Crystal & Theory & Remark & Ideal work of separation [J m⁻²] \\
\hline
Ge$_2$Sb$_2$Te$_5$(0001)/LaPd$_3$(100) interface & ML-r2SCAN+rVV10 & this method failed a lab check & 1.8 \\